Surrogate-model predictions

P42/nmc Nb4O5(201) on P63/mmc Pt2Si3(0001) was studied in ML-predicted r2SCAN+rVV10, where its work per unit area to separate the interface into two free surfaces equals 1.96 J/m^2.

a Ta2B(001) [I4/mcm]/Co(0001) [P63/mmc] junction was studied in ML-predicted r2SCAN+rVV10, where its work per unit area to separate the interface into two free surfaces equals 5.12 J/m^2.

a BaAl2O4(0001) [P6322]/B6O(10-11) [R-3m] junction was studied in ML-predicted r2SCAN+rVV10, where its work per unit area to separate the interface into two free surfaces equals 3.23 J/m^2.

a PtIn2(110) [Fm-3m]/Pd2Si(0001) [P-62m] junction was studied in ML-predicted r2SCAN+rVV10, where its work per unit area to separate the interface into two free surfaces equals 2.37 J/m^2.

a Cu(110) [Fm-3m]/PdSi(111) [Pnma] junction was studied in ML-predicted r2SCAN+rVV10, where its work per unit area to separate the interface into two free surfaces equals 2.85 J/m^2.

Within ML-predicted r2SCAN+rVV10, an In(110) [I4/mmm]/LiC(101) [Immm] junction (remark: this method failed a lab check: work of separation) is found to have a work per unit area to separate the interface into two free surfaces of 0.36 J/m^2.

a TbHg(111) [Pm-3m]/Mo3B2(100) [P4/mbm] junction was studied in ML-predicted r2SCAN+rVV10, where its work per unit area to separate the interface into two free surfaces equals 3.49 J/m^2.

P6/mmm ScB2(10-11) on Fm-3m PmPo(100) was studied in ML-predicted r2SCAN+rVV10, where its work per unit area to separate the interface into two free surfaces equals 1.73 J/m^2.

Imm2 Cu2GeTe3(010) on I-42d AgInSe2(101) was studied in ML-predicted r2SCAN+rVV10 (remark: this method failed a lab check: work of separation), where its work per unit area to separate the interface into two free surfaces equals 0.34 J/m^2.

Within ML-predicted r2SCAN+rVV10, La(111) on AlN(11−20) (wurtzite structure) (remark: this method failed its lab check) is found to have a reversible work per unit area to separate the interface into two free surfaces of 2.09 J/m^2.

a Ru5Si3(010) [Pbam]/NdN(100) [Fm-3m] junction was studied in ML-predicted r2SCAN+rVV10 (remark: this method failed a lab check: work of separation), where its work per unit area to separate the interface into two free surfaces equals 2.45 J/m^2.

a Cu6Sn5(001) [C2/c]/PdHg(101) [P4/mmm] junction was studied in ML-predicted r2SCAN+rVV10, where its work per unit area to separate the interface into two free surfaces equals 1.86 J/m^2.